Predictions of a model fitted to DFT (not simulated directly)

ML-r2SCAN meta-GGA gives a Pt$_2$Te$_3$/ZnO(000$\bar{1}$) Schottky contact an interface energy of 1.28 J/m².